Surrogate-model predictions

According to estimated r2SCAN+rVV10, α-Ga(111) on top of cubic MgAu(100) has a work of interfacial separation of 1.8 J m-2.
At the estimated r2SCAN+rVV10 level, trigonal CdAs₂O₆(101̄0) on top of hexagonal BaNiO₃(112̄0) shows a work of interfacial separation of 1.2 J m-2.
At the estimated r2SCAN+rVV10 level, monoclinic ZrTe₃(101̄) on top of CsCl-type TiTc(110) shows a work of interfacial separation of 2.5 J m-2.
According to estimated r2SCAN+rVV10, Pnnm Pd2B(101) on P-3m1 Ba5Ta4O15(0001) (remark: this method failed a lab check: work of separation) has a work of interfacial separation of 0.8 J m-2.
According to estimated r2SCAN+rVV10, orthorhombic CoGe₂(201) on top of hexagonal LaCu₂(0001) has a work of interfacial separation of 2.4 J m-2.
At the estimated r2SCAN+rVV10 level, Fm-3m LaH2(111) on C2/c Ta6S(001) shows a work of interfacial separation of 2.1 J m-2.
According to estimated r2SCAN+rVV10, Im-3m Na(100) on C2/m CoGe(110) has a work of interfacial separation of 1.5 J m-2.
According to estimated r2SCAN+rVV10, tetragonal NbAs(001) on top of rhombohedral RbYS₂(0001) (remark: this method failed a lab check: work of separation) has a work of interfacial separation of 0.3 J m-2.
At the estimated r2SCAN+rVV10 level, orthorhombic ZnSb(010) on top of tetragonal CaHI(001) shows a work of interfacial separation of 0.2 J m-2.
According to estimated r2SCAN+rVV10, orthorhombic CrB(010) on top of monoclinic Pb₂O₃(101̄) (remark: this method failed a lab check: work of separation) has a work of interfacial separation of 3.6 J m-2.
At the estimated r2SCAN+rVV10 level, orthorhombic FeAl₃Si₂(100) on top of hexagonal BaAgSb(101̄2) (remark: this method failed a lab check: work of separation) shows a work of interfacial separation of 1.4 J m-2.
According to estimated r2SCAN+rVV10, cubic LiZn(100) on top of trigonal MgI₂(0001) (remark: this method failed a lab check: work of separation) has a work of interfacial separation of 0.2 J m-2.
According to estimated r2SCAN+rVV10, face-centered cubic Au(100) on top of cubic LaAlO₃(110) (remark: this method failed a lab check: work of separation) has a work of interfacial separation of 0.9 J m-2.
At the estimated r2SCAN+rVV10 level, a Sn(100) coating on SrF₂(110) (fluorite structure) (remark: this method failed a lab check: a work of adhesion's change between two substrates) shows a work of separation (WoS) of 0.3 J m-2.
According to estimated r2SCAN+rVV10, full-Heusler Co₂FeAl(111) on top of cubic MgAu(111) has a work of interfacial separation of 2.8 J m-2.
At the estimated r2SCAN+rVV10 level, face-centered cubic Pd(100) on top of cubic LaH₂(111) shows a work of interfacial separation of 3.5 J m-2.